Estimates for ideal, clean interfaces

At the ML-estimated r2SCAN+rVV10 level, a GdSb(100) (Fm-3m)/MgTe(10-10) (P63mc) stack (remark: this method failed a lab check: work of separation) shows a work of interfacial separation of 0.7 J/m^2. According to ML-estimated r2SCAN+rVV10, a Sr(111) coating on BaO-terminated BaTiO3(001) (remark: this method failed a lab check: a work of adhesion's change between two substrates) has a work of separation (WoS) of 0.4 J/m^2. According to ML-estimated r2SCAN+rVV10, a Cu(111) coating on B-terminated MgB2(0001) (remark: this method has passed no lab check, and failed one on pairs that react) has a work of separation (WoS) of 4 J/m^2. According to ML-estimated r2SCAN+rVV10, a SrHg(100) (Pm-3m)/AlF3(11-20) (R-3c) stack (remark: this method failed a lab check: work of separation) has a work of interfacial separation of 1 J/m^2. At the ML-estimated r2SCAN+rVV10 level, a ThP(100) (Fm-3m)/PbS(100) (Fm-3m) stack (remark: this method failed a lab check: work of separation) shows a work of interfacial separation of 1.5 J/m^2. According to ML-estimated r2SCAN+rVV10, P2/c ScTaO4(010) on P42/mnm MgSb2O6(101) has a work of interfacial separation of 1.3 J/m^2. At the ML-estimated r2SCAN+rVV10 level, a Na(110) coating on Ta2Si(101) (remark: this method has passed no lab check, and failed one on pairs that react) shows a work of separation (WoS) of 1.2 J/m^2. At the ML-estimated r2SCAN+rVV10 level, a Nb2C(201) (Pnma)/WP2(021) (Cmc21) stack shows a work of interfacial separation of 4.1 J/m^2.